Estimates, from a fitted model

Au1.6Y0.4S? ML-estimated modulus of compression is 120 GPa.